These calculated values have been blurred a little, so none is exact.

With approximate HSE06, the binding energy (positive if they attract) (between neutral defects) for V_Si–H_i in diamond cubic Si is about 2.51 eV.
The approximate HSE06 value of the binding energy (positive if they attract) (between neutral defects) for Si_Al–Si_Al in rhombohedral LaAlO3 is about -0.34 eV.
For B_C–Sc_Si in 4H-SiC (remark: B_C–Sc_Si can rearrange into a lower defect), we find the approximate HSE06 binding energy (positive if they attract) (between neutral defects) to be about 1.2 eV.
When O_N–H_i in sinoite (Si2N2O) is treated with approximate HSE06, the binding energy (positive if they attract) (between neutral defects) is about 4.24 eV.
The entry for F_O–V_Zr in zircon-type ZrSiO4 (remark: the host may rearrange around v_Zr(0)) records the approximate HSE06 binding energy (positive if they attract) (between neutral defects) as about 5.8 eV.
Evaluating the binding energy (positive if they attract) (between neutral defects) for F_O–N_O in zircon-type ZrSiO4 with approximate HSE06 gives about 3.51 eV.
For N_Si–Sb_Si in diamond cubic Si (#227), approximate HSE06 gives the binding energy (positive if they attract) (between neutral defects) as 1.9 eV.
